Learned estimates of DFT results for known or invented materials:

ML-r2SCAN run on Sn4Ge6Mo5N20 (R3m) finished: effective hole mass = 1.53 mₑ
ML-r2SCAN run on Lu6RhN4 (No. 139), (114) surface plane finished: WF = 2.76 eV